Estimates, from a fitted model

For each compound: ML-estimated volume per atom [Å³]; ML-estimated bulk modulus [GPa]; ML-estimated Debye temperature [K]
Al₃CuK₂O₆: 14.49 77 449
C₁₀ClInMn₂O₁₀: 17.07 33 282
Cs₃H₅Ni: 22.5 12 159
Ba₂Sn: 43.5 22 144
I₄K₂O₂Os: 31.2 15 120
Cl₂N₃S₂: 19.76 11 185
EuH₂O₁₀Rb₃Si₃: 15.07 49 321
Ca₃Ge₃H₂O₁₀ (#2): 12.48 78 429
Ba₄Cl₂Se₉Sn₃: 31.0 28 177
Pr₂SiV₁₄: 15.82 120 337
Cl₂FeHgI₃Na: 32.9 15 118
C2/c Ca6H5Cl3O: 16.75 47 412
Ca3Mn7O15: 10.64 130 559
B₆Cl₃O₁₆Pb₂Sm₃: 13.82 79 328
Eu₁₁Ni₄Sn₉: 27.9 44 204
Bi₄Br₃O₁₅Sm₃Ti₃: 15.62 80 311
K₈La₇P₁₀: 30.3 36 240
Au₅Pd: 16.51 170 187
PbAs₂H₁₆C₆Br₂: 12.48 11 199
NPbSr₃: 28.7 46 228
Br₃H₁₈O₉Y: 11.16 22 284
As₅BrH₄O₁₀ (#14): 13.79 22 254
Ga₆H₆PdC₄S₁₅: 19.84 18 235
potassium tetrachloromanganate(II) (K₂MnCl₄): 27.5 22 237
Si₁₀Yb₁₁: 21.6 78 281
KCs₄HCO: 34.3 13 115
GeK₃PS₇: 25.9 19 219
CaRuSi: 19.72 63 330
AgSb₃: 27.4 49 177
Ga₂K₂P₂S₉: 25.0 21 243
CdMn (#221): 18.07 67 237
BiMo₄NaO₁₆Sm₄: 13.18 140 418